- Sc2Cu3Zn8Al6 [R-3m], (0001) surface: ML-GGA-PBEsol surface energy 1.2 J/m2
- monoclinic La₃Ge₂Cl (441) [C2/m]: ML-r²SCAN surface energy 0.7 J/m2